Machine-learning estimates, not calculations

With ML-HSE06, we obtain for a complex of fluorine in place of one nitrogen atom and a fluorine atom at an interstitial site in h-BN (remark: shallow levels aren't counted) a +1/0 level relative to the VBM of 4.44 eV.
Calculations on the Nb_Hf substitutional defect as a nearest neighbour of substitutional P on the Hf site in monoclinic HfO2 (P21/c) with surrogate HSE06 (remark: shallow levels aren't counted) yield a +1/0 level, VBM-referenced of 3.95 eV.
With estimated HSE06, we obtain for the C_O-Y_Sc pair in cubic Sc2O3 (Ia-3) (remark: shallow levels aren't counted) a +2/+1 level, VBM-referenced of 2.96 eV.
With ML-estimated HSE06, we obtain for the nearest-neighbour configuration of the Al_Si substitutional defect and substitutional Ag on the Si site in silicon (remark: shallow levels aren't counted) a position of the +1/0 level above the VBM of 0.11 eV.
Calculations on one Be atom in place of a host C atom as a nearest neighbour of a single Ti atom replacing Si in 4H-SiC with ML-estimated HSE06 (remark: shallow levels aren't counted) yield a position of the +1/0 level above the VBM of 0.38 eV.
With ML-HSE06, we obtain for a complex of a single F atom replacing N and the V_N defect at nearest-neighbour separation in wurtzite GaN (remark: shallow levels aren't counted) a 0/-1 level, VBM-referenced of 3.15 eV.
Calculations on a nearest-neighbor pair of Ta replacing an Al atom and Hf substituting for Al in θ-Al2O3 (C2/m) with ML-predicted HSE06 (remark: shallow levels aren't counted) yield a E(-1/-2) − E_VBM of 6.53 eV.
Calculations on Ca substituting for Mo and an empty S lattice site side by side in bulk 2H-MoS2 with ML-HSE06 (remark: shallow levels aren't counted) yield a 0/-1 charge-state transition energy above the VBM of 0.54 eV.
With ML-estimated HSE06, we obtain for a nearest-neighbor pair of a S_O substitution and a Li_Ti substitution in anatase TiO2 (remark: shallow levels aren't counted) a ε(+5/+3) referenced to the valence band edge of 1.78 eV.
With ML-HSE06, we obtain for the W_Hf-V_Zr pair in Hf0.5Zr0.5O2 in hafnia's polar orthorhombic form, with Hf and Zr in alternate (001) planes (remark: shallow levels aren't counted) a thermodynamic charge transition level (-2/-3) from the valence band of 3.91 eV.
Calculations on an interstitial C atom next to the Cl interstitial in HfSiO4 (I41/amd) with ML-predicted HSE06 (remark: shallow levels aren't counted) yield a +5/+3 ionization level above the VBM of 1.46 eV.
Calculations on a single Cd atom replacing La and Mg substituting for Al side by side in rhombohedral LaAlO3 with surrogate HSE06 (remark: shallow levels aren't counted) yield a ε(-1/-2) above the valence band maximum of 0.81 eV.